The following values are all machine-learning estimates of the named functional's results, rather than calculations or measurements. Some random noise has been added.

We consider one vanadium atom in an interstitial position attached to a vacancy with three N on neighbouring lattice sites in Si, for which the ML-DFT-HSE06 trap binding energy (last interstitial only, all species neutral, positive if trapped) is 1.30 eV.
For Si_{Se}–Bᵢ in 2H-tungsten diselenide (P6₃/mmc, No. 194), the pair binding energy (neutral defects, positive if bound) at the ML-DFT-HSE06 level of theory is 1.7 eV.
At the ML-DFT-r2SCAN level, the energy of segregation (dopant at the optimal interface site minus dopant in the semiconductor) for an interstitial C atom at the junction of Zn (hcp) and Si(110) (remark: an idealized interface) is -1.7 eV.
Entry for the GdSi2/Si(110) heterointerface hosting an interstitial Ag atom (remark: an idealized interface): ML-DFT-r2SCAN dopant segregation energy (best interface site relative to the semiconductor interior, negative if the interface is preferred) = -2.6 eV.
In the ML-DFT-HSE06 description of the platinum–fluorine complex (Pt_Si–Fᵢ) in zinc-blende Si₀.₅Ge₀.₅ (ordered mixed crystal), the pair binding energy for neutral pair from neutral constituents (> 0 is attractive) is 0.8 eV.
Note on a substitutional Be impurity at the Ga site neighboring a Pt interstitial defect in wurtzite gallium nitride: binding energy (positive if they attract) (between neutral defects) with ML-DFT-HSE06 is 3.9 eV.
The predicted minimum segregation energy (interface minus semiconductor interior, at the most favourable site) for the Nb5Si3 (relaxed from COD 1528784)/Ge(001) interface with one N atom in an interstitial position (remark: an idealized interface), using ML-DFT-r2SCAN, is -1.5 eV.
Next is a vacancy whose nearest neighbours include four Se in diamond cubic Si (Fd-3m) with the Cr_i defect attached (remark: all defects neutral), where ML-DFT-HSE06 puts the stepwise interstitial binding energy at 0.2 eV.
The entry for Sn(100)/scheelite-type HfGeO4(001) with Cl at a dose of 2.1e14 cm^-2 between film and substrate (remark: not checked against measurements) records the ML-DFT-r2SCAN film-substrate work of separation (including relaxation, with the impurity remaining on the surface where it is more stable) as about 0.1 J m-2.
The relaxed work of separation that ML-r2SCAN+rVV10 assigns to lithium niobate-type LiTaO3(10-10) coated with Au(001), with a sheet density of 8.5e14 F atoms per cm² at the boundary (remark: this method failed a lab check: a work of adhesion's change between two substrates) is about 1.5 J m-2.
